Compound	Space group	System	Theory	Remark	Result
Cu2HgIn2S5	Cm	Tm on Hg's site, in the growth that favours it most	ML-r2SCAN with HSE06 band edges	further charges may be stable	energy of defect formation with the Fermi level at the gap centre 1.1 eV
monoclinic Na2S3Si	No. 9	sodium self-interstitial, optimal growth conditions for forming the defect	ML-r2SCAN with HSE06 band edges	further charges may be stable	energy of defect formation with the Fermi level at the gap centre 0.7 eV
orthorhombic InN2Y	No. 26	magnesium atom occupying an indium lattice site	an ML model of the study of a defect (r2SCAN, against HSE06's band edges)	further charges may be stable	formation energy of the defect with the Fermi level at mid-gap, under growth conditions that favour it 1.0 eV
orthorhombic AgCl2GdS	No. 63	vacancy on the gadolinium sublattice, optimal growth conditions for forming the defect	ML-r2SCAN with HSE06 band edges	further charges may be stable	energy of defect formation with the Fermi level at the gap centre 1.1 eV
BaTa6O16	Amm2	Er on Ta's site	an ML model of the study of a defect (r2SCAN, against HSE06's band edges)	further charges may be stable	formation energy of the defect with the Fermi level at mid-gap, under growth conditions that favour it 1.6 eV
hexagonal AsCuSr	No. 194	cobalt interstitial defect, optimal growth conditions for forming the defect	ML-r2SCAN with HSE06 band edges	further charges may be stable	energy of defect formation with the Fermi level at the gap centre 2.2 eV
monoclinic As33B26Ga9P2	No. 10	arsenic self-interstitial, optimal growth conditions for forming the defect	ML-r2SCAN+rVV10 with HSE06 band edges	further charges may be stable	energy of defect formation with the Fermi level at the gap centre 4.3 eV
hexagonal InN3Sr3	No. 176	vacancy on the indium sublattice, optimal growth conditions for forming the defect	ML-r2SCAN with HSE06 band edges	further charges may be stable	energy of defect formation with the Fermi level at the gap centre 1.3 eV
Rb2NaIrO6	Fm-3m	Cl on O's site, in the growth that favours it most	ML-r2SCAN with HSE06 band edges	further charges may be stable	energy of defect formation with the Fermi level at the gap centre 1.3 eV
MgCd3O4	P-43m	interstitial C	an ML model of the study of a defect (r2SCAN, against HSE06's band edges)	further charges may be stable	formation energy of the defect with the Fermi level at mid-gap, under growth conditions that favour it 0.7 eV
tetragonal GeO5Sr3	No. 130	fluorine atom occupying an oxygen lattice site, optimal growth conditions for forming the defect	ML-r2SCAN with HSE06 band edges	further charges may be stable	energy of defect formation with the Fermi level at the gap centre -0.3 eV
rhombohedral indium(III) fluoride (InF3)	No. 167	tin atom occupying an indium lattice site, optimal growth conditions for forming the defect	ML-r2SCAN with HSE06 band edges	further charges may be stable	energy of defect formation with the Fermi level at the gap centre -1.7 eV
cubic MnRhSiTi	No. 216	rhodium self-interstitial, optimal growth conditions for forming the defect	ML-r2SCAN with HSE06 band edges	further charges may be stable	energy of defect formation with the Fermi level at the gap centre 4.0 eV
monoclinic GeO5Sn3	No. 4	aluminum atom occupying a tin lattice site	an ML model of the study of a defect (r2SCAN, against HSE06's band edges)	further charges may be stable	formation energy of the defect with the Fermi level at mid-gap, under growth conditions that favour it 2.0 eV
orthorhombic CsS2Tb	No. 34	hydrogen interstitial defect	an ML model of the study of a defect (r2SCAN+rVV10, against HSE06's band edges)	further charges may be stable	formation energy of the defect with the Fermi level at mid-gap, under growth conditions that favour it 1.4 eV
monoclinic distrontium divanadate (Sr2V2O7)	No. 12	chlorine atom occupying an oxygen lattice site, optimal growth conditions for forming the defect	ML-r2SCAN with HSE06 band edges	further charges may be stable	energy of defect formation with the Fermi level at the gap centre 0.9 eV
orthorhombic LuSe2	No. 62	vacancy on the selenium sublattice, optimal growth conditions for forming the defect	ML-r2SCAN+rVV10 with HSE06 band edges	further charges may be stable	energy of defect formation with the Fermi level at the gap centre 0.7 eV
orthorhombic dicalcium silicide (Ca2Si)	No. 62	lanthanum atom occupying a calcium lattice site, optimal growth conditions for forming the defect	ML-r2SCAN with HSE06 band edges	further charges may be stable	energy of defect formation with the Fermi level at the gap centre 0.0 eV
pyrochlore O7Pt2Sm2	-	magnesium atom occupying a samarium lattice site	an ML model of the study of a defect (r2SCAN, against HSE06's band edges, with one trapped carrier's self-interaction removed)	further charges may be stable	formation energy of the defect with the Fermi level at mid-gap, under growth conditions that favour it 0.5 eV
rhombohedral MnNiO6Ti2	No. 146	hydrogen interstitial defect	an ML model of the study of a defect (r2SCAN, against HSE06's band edges)	further charges may be stable	formation energy of the defect with the Fermi level at mid-gap, under growth conditions that favour it 1.0 eV
rhombohedral aluminium monosulfide (AlS)	No. 160	bromine interstitial defect	an ML model of the study of a defect (r2SCAN+rVV10, against HSE06's band edges)	further charges may be stable	formation energy of the defect with the Fermi level at mid-gap, under growth conditions that favour it 1.8 eV
hexagonal Li2O3SScY	No. 186	hydrogen interstitial defect	an ML model of the study of a defect (r2SCAN, against HSE06's band edges)	further charges may be stable	formation energy of the defect with the Fermi level at mid-gap, under growth conditions that favour it 1.6 eV
cubic strontium sulphide (SrS)	No. 225	sodium atom occupying a strontium lattice site, optimal growth conditions for forming the defect	ML-r2SCAN+rVV10 with HSE06 band edges	further charges may be stable	energy of defect formation with the Fermi level at the gap centre -0.1 eV
tetragonal AgGaSe3Zn	No. 122	antisite zinc on the gallium sublattice, optimal growth conditions for forming the defect	ML-r2SCAN+rVV10 with HSE06 band edges	further charges may be stable	energy of defect formation with the Fermi level at the gap centre 0.1 eV